# Predictions of a model fitted to DFT for known or invented materials

Task: estimate the ML-DFT (r2SCAN) result for Li3In7Ge3Te12Se9 [C2/m, #12].
Answer: effective mass of holes 1.1 m_0